Surrogate-model predictions

TaN(10-10) (P-6m2) on CoSn2(110) (I4/mcm) | ML-predicted r2SCAN+rVV10 | interface separation energy: 0.79 J m⁻²
Fm-3m NdS(100) on Cmcm YGe(111) | ML-predicted r2SCAN+rVV10 | interface separation energy: 1.12 J m⁻²
NiS(02-21) (R3m) on ThO2(111) (Fm-3m) | ML-predicted r2SCAN+rVV10 (remark: this method failed a lab check: work of separation) | interface separation energy: 0.78 J m⁻²
Cd(0001) on top of W-terminated WC(0001) | ML-predicted r2SCAN+rVV10 (remark: this method has passed no lab check, and failed one on pairs that react) | work of interfacial separation per unit area: 2.4 J m⁻²
Ru5Si3(110) (Pbam) on CdTe(110) (F-43m) | ML-predicted r2SCAN+rVV10 (remark: this method failed a lab check: work of separation) | interface separation energy: 1.73 J m⁻²
YZn(100) (Pm-3m) on RbTmS2(10-14) (R-3m) | ML-predicted r2SCAN+rVV10 (remark: this method failed a lab check: work of separation) | interface separation energy: 1.48 J m⁻²
TiSb2(110) (I4/mcm) on TiAl(001) (P4/mmm) | ML-predicted r2SCAN+rVV10 | interface separation energy: 3.02 J m⁻²
Nb2AlC(10-10) (P63/mmc) on W2C(101) (Pbcn) | ML-predicted r2SCAN+rVV10 | interface separation energy: 4.19 J m⁻²
Co2FeGa(111) (Fm-3m) on Cr(110) (Im-3m) | ML-predicted r2SCAN+rVV10 | interface separation energy: 4.78 J m⁻²
SnO2(110) (P42/mnm) on CdO(100) (Fm-3m) | ML-predicted r2SCAN+rVV10 | interface separation energy: 1.73 J m⁻²
Pm-3m NiAl(110) on Cmcm CaPtO3(010) | ML-predicted r2SCAN+rVV10 (remark: this method failed a lab check: work of separation) | interface separation energy: 2.86 J m⁻²
Fm-3m SnTe(111) on P63mc BeO(10-10) | ML-predicted r2SCAN+rVV10 | interface separation energy: 0.31 J m⁻²
La(001) on top of tetragonal zirconia-structured HfO2(101) | ML-predicted r2SCAN+rVV10 (remark: this method failed a lab check: a work of adhesion's change between two substrates) | work of interfacial separation per unit area: 1.4 J m⁻²
MgSe2(100) (Pa-3) on MgB4(101) (Pnma) | ML-predicted r2SCAN+rVV10 | interface separation energy: 1.88 J m⁻²
Pd(111) (Fm-3m) on Hf5Al3N(10-10) (P63/mcm) | ML-predicted r2SCAN+rVV10 | interface separation energy: 4.82 J m⁻²
P42/mnm Ti2N(111) on P-3m1 Sc2C(0001) | ML-predicted r2SCAN+rVV10 | interface separation energy: 2.97 J m⁻²